ML estimates for materials that may not exist (not first-principles results):

BaNiAgP (R-3m) was studied in ML-r²SCAN, quasi-harmonic to first order, where its r²SCAN orientation-averaged coefficient of linear thermal expansion at 300 K equals 17 ×10⁻⁶ K⁻¹.

A zirconium dopant on a niobium site in Cs2AgNbTe4 (Fddd) was studied in ML-HSE06 (remark: further charges may be stable), where its acceptor level (0/1−) above Ev equals 0.3 eV.

Within ML-r²SCANh, Cu18MgY17O36 (P-3m1) is found to have a predicted band gap of 1.0 eV.

Within ML-r²SCAN+rVV10, the CuPd(110)/rock salt-type TaC(001) interface (remark: this method failed a lab check) is found to have a work of separation of 2.9 J m-2.